All values below are estimates from a machine-learned model of what the named method would give, not calculations or measurements. Some random noise has been added.

The segregation energy per dopant atom that ML-DFT (r2SCAN) assigns to a single F interstitial at the plane of contact between a-Lu0.8Ti0.2O1.6 and silicon(001) (remark: an idealized interface; a learned potential made the glass) is about -2.4 eV.
ML-hybrid DFT (HSE06) predicts the binding energy (neutral defects, energy released on pairing) for the Ta(Si)-N(i) complex in Si-I to be about 2.6 eV.
If you need the binding energy of the complex (positive = bound) for neutral pair from neutral constituents for interstitial N next to interstitial Sc in zinc-blende SiGe (F-43m, an ordered alloy), ML-hybrid DFT (HSE06) gives about 2.79 eV.
Applied to a $\mathrm{H_{i}}$-$\mathrm{Vac_{S}}$ pair in zinc-blende SZn, ML-hybrid DFT (HSE06) gives the binding energy (positive if they attract) (between neutral defects) as 3.6 eV.
The table lists the ML-DFT (r2SCAN) segregation energy (energy change on moving the dopant from inside the semiconductor to its most stable interface site) for vanadium at an interstitial site placed at the lanthanum disilicide-on-SiGe(001) interface (remark: an idealized interface) as -1.2 eV.
